According to ML-r2SCAN+U, a neutral vacant oxygen site (VO) in La2Ti4O11 (space group C2/c, monoclinic) (oxygen-rich environment) has a formation enthalpy of 5.5 eV.

At the ML-r2SCAN with HSE06 band edges level, a calcium substitutional on germanium (CaGe) in AGGS (space group I-4, tetragonal) (remark: further charges may be stable) shows a (0/+) CTL above the VBM of 0.6 eV.

At the ML model of the study of adsorption in HSE06+D4 (starting from r2SCAN's structures) level, the (111) surface of O4Al11 (space group P-1) shows a F adsorption energy (HSE06+D4) of -1.9 eV.

At the ML-r2SCAN with hybrid band edges level, amorphous Hf0.9Sr0.1O1.9 on 4H-SiC (remark: a learned potential made the glass; this method failed a lab check) shows an electron barrier height of 0.8 eV.

At the ML-r2SCAN level, a neutral vacant iridium site (VIr) in Zr3MnIr2 (space group Cmmm, orthorhombic) (iridium-rich environment) shows a formation enthalpy of 2.2 eV.

At the ML-r2SCAN+rVV10 level, amorphous silicon niobium oxynitride (Nb/(Si+Nb) = 0.07, N/(N+O) = 0.76) (remark: a learned potential made the glass) shows a Young's modulus of elasticity of 206 GPa.

At the ML-HSE06 + spin-orbit coupling level, the GaSb0.3125As0.6875/Al0.0625Ga0.9375As0.4375P0.5625 heterojunction, coherently strained to (001)-oriented GaAs (remark: this method failed a lab check) shows a conduction-band edge of Al0.0625Ga0.9375As0.4375P0.5625 above that of GaAs0.6875Sb0.3125 of 0.2 eV.

At the ML-r2SCAN level, a LuSr electrode on a-HfO2, interfacial oxygen 7 nm⁻² (remark: a learned potential made the glass; this method failed a lab check) shows an effective work function of 3.3 eV.